Neural-network predictions for possibly hypothetical materials:

ML-r²SCAN+rVV10 with HSE06 band edges predicts that Mg on the Cu site in Ba2CuUS5 [Cmc2_1] (growth conditions giving the lowest defect formation energy) (remark: further charges may be stable) has a formation energy with the Fermi level at midgap of 0.08 eV.

an ML model of the study of a defect (r²SCAN, against HSE06's band edges, with one trapped carrier's self-interaction removed) gives interstitial B in Ga4SiO8 [C2/m] (remark: further charges may be stable) a defect formation energy at mid-gap under the most favorable growth conditions of 0.65 eV.

ML-r²SCAN with HSE06 band edges predicts that N on Se's site in ZnBe2Se3 [Cc] (in the growth that favours it most) (remark: further charges may be stable) has a formation energy with the Fermi level at midgap of 1.24 eV.

an ML model of the study of a defect (r²SCAN+rVV10, against HSE06's band edges, with one trapped carrier's self-interaction removed) gives Bi vacancy in Ca4BiBr5 [C2/m] (remark: further charges may be stable) a defect formation energy at mid-gap under the most favorable growth conditions of 0.95 eV.

ML-r²SCAN with HSE06 band edges gives W on Ta's site in Ba5Ta4O15 [P-3m1] (in the growth that favours it most) (remark: further charges may be stable) a formation energy with the Fermi level at midgap of -1.08 eV.

ML-r²SCAN with HSE06 band edges gives Te on the Sb site in ScPtSb [F-43m] (growth conditions giving the lowest defect formation energy) (remark: further charges may be stable) a formation energy with the Fermi level at midgap of 0.77 eV.

an ML model of the study of a defect (r²SCAN, against HSE06's band edges) predicts that interstitial N in GdMgScO4 [Pnma] (remark: further charges may be stable) has a defect formation energy at mid-gap under the most favorable growth conditions of 5.21 eV.

ML-r²SCAN with HSE06 band edges gives V on Mg's site in MgSeO3 [Pnma] (in the growth that favours it most) (remark: further charges may be stable) a formation energy with the Fermi level at midgap of 1.76 eV.

ML-r²SCAN with HSE06 band edges predicts that interstitial K in Cd4SnAs2Se3 [I-4m2] (in the growth that favours it most) (remark: further charges may be stable) has a formation energy with the Fermi level at midgap of 0.97 eV.

ML-r²SCAN with HSE06 band edges gives a native Sc interstitial in ScHoO3 [R-3] (growth conditions giving the lowest defect formation energy) (remark: further charges may be stable) a formation energy with the Fermi level at midgap of -1.17 eV.

an ML model of the study of a defect (r²SCAN+rVV10, against HSE06's band edges) gives Ar at an interstitial site in Ba7Bi4O [C2/m] (remark: further charges may be stable) a defect formation energy at mid-gap under the most favorable growth conditions of 0.90 eV.

ML-r²SCAN with HSE06 band edges predicts that a native N interstitial in C6H8N4 [P2_1/c] (growth conditions giving the lowest defect formation energy) (remark: further charges may be stable) has a formation energy with the Fermi level at midgap of 3.17 eV.

ML-r²SCAN+rVV10 with HSE06 band edges predicts that a Bi vacancy in La3Au3Bi4 [I-43d] (growth conditions giving the lowest defect formation energy) (remark: further charges may be stable) has a formation energy with the Fermi level at midgap of 1.93 eV.

ML-r²SCAN with HSE06 band edges gives Cd on Ag's site in AgGeSbO5 [C2/c] (in the growth that favours it most) (remark: further charges may be stable) a formation energy with the Fermi level at midgap of -0.16 eV.

ML-r²SCAN+rVV10 with HSE06 band edges predicts that Mg on La's site in CaLa2Se4 [I-42d] (in the growth that favours it most) (remark: further charges may be stable) has a formation energy with the Fermi level at midgap of 0.64 eV.

ML-r²SCAN with HSE06 band edges gives S on the P site in GaP [P6_3mc] (growth conditions giving the lowest defect formation energy) (remark: further charges may be stable) a formation energy with the Fermi level at midgap of 0.52 eV.

ML-r²SCAN with HSE06 band edges gives C on the O site in ZnGeSiO5 [Pcca] (growth conditions giving the lowest defect formation energy) (remark: further charges may be stable) a formation energy with the Fermi level at midgap of 4.52 eV.

ML-r²SCAN with HSE06 band edges gives N on the O site in Al2SiO5 [P-1] (growth conditions giving the lowest defect formation energy) (remark: further charges may be stable) a formation energy with the Fermi level at midgap of 1.73 eV.

an ML model of the study of a defect (r²SCAN, against HSE06's band edges, with one trapped carrier's self-interaction removed) gives H at an interstitial site in Ta2FeBiO8 [Cm] (remark: further charges may be stable) a defect formation energy at mid-gap under the most favorable growth conditions of 0.22 eV.

ML-r²SCAN with HSE06 band edges gives H at an interstitial site in MgCd2S3 [Imm2] (growth conditions giving the lowest defect formation energy) (remark: further charges may be stable) a formation energy with the Fermi level at midgap of 1.37 eV.

ML-r²SCAN with HSE06 band edges gives interstitial Ga in Ra2Ga6O11 [Pnnm] (in the growth that favours it most) (remark: further charges may be stable) a formation energy with the Fermi level at midgap of 0.74 eV.

ML-r²SCAN with HSE06 band edges gives Li on the Mg site in MgY2O4 [Cmcm] (growth conditions giving the lowest defect formation energy) (remark: further charges may be stable) a formation energy with the Fermi level at midgap of 0.17 eV.

an ML model of the study of a defect (r²SCAN, against HSE06's band edges, with one trapped carrier's self-interaction removed) gives Rb on Pb's site in Pb4TiO6 [Cc] (remark: further charges may be stable) a defect formation energy at mid-gap under the most favorable growth conditions of 0.29 eV.

ML-r²SCAN with HSE06 band edges gives La on the Cd site in stannite Ag2CdSnS4 (growth conditions giving the lowest defect formation energy) (remark: further charges may be stable) a formation energy with the Fermi level at midgap of 1.12 eV.

ML-r²SCAN with HSE06 band edges predicts that interstitial F in Ba2Zn2BrF7 [P21/m] (in the growth that favours it most) (remark: further charges may be stable) has a formation energy with the Fermi level at midgap of 0.14 eV.

ML-r²SCAN with HSE06 band edges predicts that Fe on the Si site in MgSiN2 [Pna2_1] (growth conditions giving the lowest defect formation energy) (remark: further charges may be stable) has a formation energy with the Fermi level at midgap of 1.89 eV.

ML-r²SCAN with HSE06 band edges gives interstitial Ni in Sm2O3 [Ia-3] (in the growth that favours it most) (remark: further charges may be stable) a formation energy with the Fermi level at midgap of 2.13 eV.

ML-r²SCAN+rVV10 with HSE06 band edges gives W on the Sb site in ordered GaSb0.75As0.25 [P-43m] (growth conditions giving the lowest defect formation energy) (remark: further charges may be stable) a formation energy with the Fermi level at midgap of 2.92 eV.

an ML model of the study of a defect (r²SCAN, against HSE06's band edges) gives Ga on the Ti site in SrTiO3 [Pnma] (remark: further charges may be stable) a defect formation energy at mid-gap under the most favorable growth conditions of 0.04 eV.

an ML model of the study of a defect (r²SCAN, against HSE06's band edges) gives interstitial Zn in ZrSiO4 [I41/amd] (remark: further charges may be stable) a defect formation energy at mid-gap under the most favorable growth conditions of 2.26 eV.

ML-r²SCAN with HSE06 band edges gives a Ba vacancy in Ba3RaZn2W2O12 [R3m] (growth conditions giving the lowest defect formation energy) (remark: further charges may be stable) a formation energy with the Fermi level at midgap of 1.59 eV.

an ML model of the study of a defect (r²SCAN, against HSE06's band edges) gives N on the O site in Ga2Si5O13 [C2/c] (remark: further charges may be stable) a defect formation energy at mid-gap under the most favorable growth conditions of 2.43 eV.